Surrogate-model predictions

Formula  Functional  W_sep [J/m2]
SrZn2P2(10-11) [P-3m1]/AgCuS(001) [Cmcm] junction  ML-predicted r²SCAN+rVV10  0.88
VB(010) [Cmcm]/ZrNi3(10-10) [P6_3/mmc] junction  ML-predicted r²SCAN+rVV10  5.13
Cmcm CaPtO3(010) on R-3m YOF(0001)  ML-predicted r²SCAN+rVV10  0.85
Bi2Ru2O7(111) [Fd-3m]/Cr2AlC(0001) [P6_3/mmc] junction  ML-predicted r²SCAN+rVV10  3.78